{"compound": "iron (110) coating on lithium phosphate (010)", "method": "ML-r2SCAN+rVV10 with HSE06 band edges", "electron barrier [eV]": 3.86}
{"compound": "tetragonal AlInBaPo₄", "space_group": "P4/nbm, #125", "system": "at 300 K", "method": "ML-r2SCAN+rVV10", "isotopically pure lattice thermal conductivity [W/(m K)]": 1.19}
{"compound": "HfSiS–single-layer lead iodide interface", "method": "ML-r2SCAN+rVV10", "unrelaxed work of separation [J/m²]": 0.23}
{"compound": "orthorhombic La₄RuPt₃ intermetallic", "space_group": "Pmm2, #25", "method": "ML-r²SCAN", "predicted band gap [eV]": 0.00}
{"compound": "Al0.375Ga0.625As0.4375P0.5625/In0.5Ga0.5P on GaAs(110)", "method": "ML-HSE06 + SOC", "remark": "this method failed a lab check", "hole barrier from the first layer into the second [eV]": 0.07}
{"compound": "La16Ni7GaO24F16", "space_group": "P-1", "method": "ML-r2SCAN+U", "bulk modulus [GPa]": 118}
{"compound": "junction between Al₀.₆₈₇₅Ga₀.₃₁₂₅As₀.₅P₀.₅ and GaAs₁₋ₓSbₓ (x = 0.5), (001) orientation, at the in-plane lattice constant of In₀.₆₂₅Al₀.₃₇₅As", "method": "ML-HSE06 + SOC", "remark": "this method failed a lab check", "hole barrier from the first layer into the second [eV]": -0.67}
{"compound": "monoclinic Rh₂BiAsSe₂ (001)", "space_group": "P2₁, #4", "method": "ML-r2SCAN+rVV10", "ionization potential [eV]": 5.02}
{"compound": "non-crystalline KSiSe (atomic ratio K:Si:Se = 8:19:73)", "method": "ML-r²SCAN", "remark": "a learned potential made the glass", "static dielectric constant": 7.39}
{"compound": "P in the Ni matrix (T = 900 K)", "method": "ML-r²SCAN", "free energy of segregation to grain boundaries [eV]": -1.00}
{"compound": "tetragonal strontium zirconium oxide (Sr₂ZrO₄)", "space_group": "I4/mmm, #139", "system": "lithium in an interstitial position, in the growth that favours it most", "method": "ML-r2SCAN with HSE06 band edges", "remark": "further charges may be stable", "formation energy with Fermi level in mid gap [eV]": -0.64}
{"compound": "junction between lanthanum indate and sodium tantalate, (001) orientation, at the in-plane lattice constant of LaInO₃", "method": "an ML model of a dielectric-dependent hybrid + SOC", "remark": "this method failed a lab check", "electron barrier from the first layer into the second [eV]": -1.11}
{"compound": "amorphous La82Si18 oxide", "method": "ML-r²SCAN", "remark": "a learned potential made the glass", "formation energy [eV/atom]": -3.47}
{"compound": "orthorhombic copper indium phosphide (CuInP₄)", "space_group": "F222, #22", "method": "ML-HSEsol", "static permittivity": 14.7}
{"compound": "non-crystalline Al–Hf–Si–O (21.4 at.% Al, 9.2 at.% Hf, 6.3 at.% Si and 63.1 at.% O)", "method": "ML-r2SCAN+rVV10", "remark": "a learned potential made the glass", "formation energy [eV/atom]": -3.30}
{"compound": "non-crystalline Ti–Ta–Bi–O (17.4 at.% Ti, 12 at.% Ta, 2.2 at.% Bi and 68.3 at.% O)", "method": "ML-r2SCAN+rVV10", "remark": "a learned potential made the glass", "Young's modulus [GPa]": 101}
{"compound": "P4₂/mnm tantalum dioxide (100) deposited on Cmcm tantalum(V) nitride (001)", "method": "ML-r2SCAN+rVV10", "remark": "this method failed a lab check", "work of separation [J/m²]": 1.59}
{"compound": "cubic strontium actinium oxide (SrAc₂O₄)", "space_group": "Fd3̄m, #227", "method": "ML-r2SCAN, quasi-harmonic to first order", "mean linear thermal expansion at 300 K by r2SCAN [10⁻⁶/K]": 6.4}
{"compound": "orthorhombic rubidium calcium rhenium nitride (RbCa₂ReN₄)", "space_group": "Pmn2₁, #31", "method": "ML-r²SCAN", "mean linear thermal expansion at 300 K [ppm/K]": 11.1}
{"compound": "V12W12Os5Au3", "space_group": "Im-3", "system": "(301) surface", "method": "ML-r²SCAN", "surface energy [J/m²]": 3.14}
{"compound": "monolayer InSe on Ti(0001)", "method": "ML-r2SCAN+rVV10 with HSE06 band edges", "remark": "this method failed a lab check", "electron barrier [eV]": 0.99}
{"compound": "hexagonal francium lutetium sulfide (FrLuS₂)", "space_group": "P6₃/mmc, #194", "system": "at 300 K", "method": "ML-r2SCAN+rVV10", "isotopically pure lattice thermal conductivity [W/(m K)]": 4.1}
{"compound": "trigonal Mg₂O₃H₂ (202̄1)", "space_group": "P3̄m1, #164", "method": "ML-r2SCAN+rVV10", "ionization potential [eV]": 4.96}
{"compound": "rhombohedral Al₄Li₃AsS₆ (101̄7)", "space_group": "R3, #146", "system": "from the bulk band edges", "method": "ML-r2SCAN+rVV10", "ionization potential [eV]": 6.40}
{"compound": "non-crystalline SiAsTe (atomic ratio Si:As:Te = 15:9:76)", "method": "ML-HSE06", "remark": "a learned potential made the glass", "predicted gap without tail states [eV]": 1.43}
{"compound": "BaCaLa4O8", "space_group": "P1", "method": "ML-r²SCAN", "mean electron mass [electron masses]": 0.90}
{"compound": "triclinic C₂₁H₄₄LiN₃Si₂", "space_group": "P1, #1", "method": "ML-r²SCAN", "remark": "without LO-TO splitting", "top optical phonon [cm⁻¹]": 3273}
{"compound": "HfZr2O6", "space_group": "Pca21", "method": "ML-HSE06", "electronic permittivity": 4.56}
{"compound": "junction between PbHfₓSn₁₋ₓO₃ (x = 0.25) and barium stannate, (001) orientation, at the in-plane lattice constant of NdScO₃", "method": "an ML model of a dielectric-dependent hybrid + SOC", "remark": "this method failed a lab check", "electron barrier from the first layer into the second [eV]": -1.05}
{"compound": "monoclinic Fe₂Th₂CaSr₃O₁₁", "space_group": "C2/c, #15", "method": "ML-HSE06", "predicted band gap [eV]": 3.90}
{"compound": "hexagonal SiC", "space_group": "P6₃mc, #186", "system": "substitutional copper impurity at the carbon site", "method": "ML-HSE06", "remark": "further charges may be stable", "transition level above valence band (0/-1) [eV]": 1.75}
{"compound": "InTeF", "space_group": "P21/m", "system": "(100) surface, from the bulk band edges", "method": "ML-r²SCAN", "ionization potential [eV]": 5.64}